Estimated by a model fitted to DFT

We ran ML-predicted HSE06 on Ta at a site normally held by Al next to Se substituting for O in θ-Al2O3 and found that its binding energy of the +2 complex is 0.23 eV.
When Be on the Zr sublattice as a nearest neighbour of the Be-on-Hf substitution in HfZrO4 (space group Pc) (an ordered alloy) is calculated with surrogate HSE06 (remark: shallow levels aren't counted), the transition level below conduction band (+1/0) is 4.87 eV.